ML-HSE gives a F_Se center in BaSe₂ (C2/c) (remark: further charges may be stable) a charge-state transition level (1-/0) referenced to the VBM of 0.6 eV.
ML-r2SCAN with HSE06 band edges gives a Li_Sr center in Sr(NO₃)₂ (Pa3̄) (remark: further charges may be stable) a charge-state transition level (1-/0) referenced to the VBM of 2.2 eV.
ML-HSE predicts that a Pr_Bi center in Ti₂Ni₂AlBi (I4̄2d) (remark: further charges may be stable; 4f levels left out) has a charge-state transition level (1-/0) referenced to the VBM of 0.1 eV.
ML-HSE predicts that a Nb_Ga center in GaAsO₄ (P3₁21) (remark: further charges may be stable) has a charge-state transition level (1-/0) referenced to the VBM of 5.1 eV.
ML-r2SCAN+rVV10 with HSE06 band edges predicts that S vacancy in AlS (R3m) (remark: further charges may be stable) has a charge-state transition level (1-/0) referenced to the VBM of 1.8 eV.
ML-HSE gives a La_O center in LiNb₃O₈ (Cmcm) (remark: further charges may be stable) a charge-state transition level (1-/0) referenced to the VBM of 3.9 eV.
ML-r2SCAN with HSE06 band edges gives F on O's site in MgO2 (Pa-3) (remark: further charges may be stable) a charge-state transition level (1-/0) referenced to the VBM of 2.6 eV.
ML-DD-RSH-CAM predicts that a V_O center in Na₂MgC₅O₁₂ (P2/c) (remark: further charges may be stable) has a charge-state transition level (1-/0) referenced to the VBM of 8.3 eV.
ML-r2SCAN with HSE06 band edges predicts that Li on Be's site in ZnBeGe2N4 (I-4) (remark: further charges may be stable) has a charge-state transition level (1-/0) referenced to the VBM of 0.5 eV.
ML-DD-RSH-CAM predicts that a V_S center in CaBe₂S₃ (Cc) (remark: further charges may be stable) has a charge-state transition level (1-/0) referenced to the VBM of 4.1 eV.
ML-r2SCAN with HSE06 band edges predicts that As on Si's site in MgSiP2 (Pna21) (remark: further charges may be stable) has a charge-state transition level (1-/0) referenced to the VBM of 1.9 eV.
ML-HSE predicts that a N_Se center in Cd₂TeSe (P4̄m2) (remark: further charges may be stable) has a charge-state transition level (1-/0) referenced to the VBM of 0.1 eV.
ML-r2SCAN with HSE06 band edges predicts that a Mg_Al center in Al₅As₃S₃ (Pmm2) (remark: further charges may be stable) has a charge-state transition level (1-/0) referenced to the VBM of 0.7 eV.
ML-r2SCAN+rVV10 with HSE06 band edges predicts that a Sb_Te center in sulvanite-type Cu₃TaTe₄ (remark: further charges may be stable) has a charge-state transition level (1-/0) referenced to the VBM of 0.3 eV.
ML-r2SCAN+rVV10 with HSE06 band edges gives a N_S center in Sr₂Pb₅Cu₂S₈ (P1̄) (remark: further charges may be stable) a charge-state transition level (1-/0) referenced to the VBM of 0.0 eV.
ML-HSE predicts that C on P's site in BeZnP4 (P212121) (remark: further charges may be stable) has a charge-state transition level (1-/0) referenced to the VBM of 0.2 eV.